formula, theory, remark, conduction band offset of Hg₀.₄₃₇₅Cd₀.₄₃₇₅Mg₀.₁₂₅S₀.₆₈₇₅Se₀.₁₂₅Te₀.₁₈₇₅ with respect to Al₀.₈₇₅Ga₀.₁₂₅As [eV]
junction between Al₀.₈₇₅Ga₀.₁₂₅As and Hg₀.₄₃₇₅Cd₀.₄₃₇₅Mg₀.₁₂₅S₀.₆₈₇₅Se₀.₁₂₅Te₀.₁₈₇₅ on a (001) GaSb substrate, ML-HSE06+SOC, this method failed a lab check, -0.84